ML estimates for possibly hypothetical materials (not calculations).

Ge4RuS13Sn5 (space group Cm) by ML-optB86b-vdW → predicted E_gap 0.78 eV
F16PtSn3 (space group P3221), temperature: 300 by ML-DFT (r2SCAN) → isotropic average of the lattice thermal conductivity tensor at 300 K without isotopic disorder (phonon Boltzmann equation, r2SCAN meta-GGA) 1.43 W/(m·K)
BaTi0.5Zr0.5O3/KTaO3 heterojunction, (001) orientation, at the in-plane lattice constant of SrHfO3 by an ML model of a dielectric-dependent hybrid + SOC (remark: this method failed a lab check) → VBO (first layer relative to the second layer) -0.08 eV
film of P21/c Pt5Se4(001) on C2/m As2Te3(001) by ML-r2SCAN+rVV10 with HSE06 band edges (remark: this method failed a lab check) → n-SBH 0.41 eV
Al4Eu (space group I4/mmm) by ML-DFT (r2SCAN) → ωp 3.82 eV
a-AlSiMgOx (Al:Si:Mg = 41:34:25) by an ML model of a learned potential → dens. 2.64 g/cc
AlHg2NaNi4O8 (space group P2/m) by ML-r2SCAN+U → compression modulus 144 GPa
GaSe7 (space group I4/mmm) by ML-DFT (r2SCAN) → ωp 4.14 eV
Im-3m Na(100)/Ibam SiSe2(010) by ML-r2SCAN+rVV10 (remark: this method failed a lab check) → W_sep 0.47 J/m2
C8H4Cl2N2 (space group C2/c) by ML-hybrid DFT (HSE06) → ε_inf 3.03
GaMn2SbZr4 (space group Cm) by ML-DFT (r2SCAN) → predicted E_gap 0.00 eV
Be2SiC2 (space group P42/nmc) by ML-r2SCAN+rVV10 → G 207 GPa
amorphous Ga45Sr36La13Mg6 oxide by ML-hybrid DFT (HSE06) (remark: a learned potential made the glass) → predicted energy gap including band tails 4.45 eV
Si0.46875Ge0.46875Sn0.0625/In0.375Al0.25Ga0.375As0.5625P0.4375 on Si0.25Ge0.75(001) by ML-HSE06 + SOC (remark: this method failed a lab check) → CBO (second layer relative to the first layer) 0.21 eV
Ca3PbF8 (space group I4/mmm) by ML-DFT (r2SCAN) → effective mass of a hole (m*h) 2.78 m0
Mg2SeTe (space group R3m) by ML-DD-r2SCANH with spin-orbit coupling → predicted E_gap 3.24 eV